Estimated by a model fitted to DFT

* orthorhombic As₂O₅(100)/cubic TiPtGe(100) interface: estimated r²SCAN+rVV10 work per unit area to separate the interface into two free surfaces 2.95 J/m^2
* Sb(0001) in contact with Nb₂O₅(110): estimated r²SCAN+rVV10 (remark: this method failed a lab check: a work of adhesion's change between two substrates) reversible work per unit area to separate the interface into two free surfaces 0.36 J/m^2
* K(110) in contact with Sr-terminated SrZrO₃(010): estimated r²SCAN+rVV10 (remark: this method failed a lab check: a work of adhesion's change between two substrates) reversible work per unit area to separate the interface into two free surfaces 0.37 J/m^2
* cubic SrZrO₃(100)/cubic CoCr₂O₄(100) interface: estimated r²SCAN+rVV10 work per unit area to separate the interface into two free surfaces 2.18 J/m^2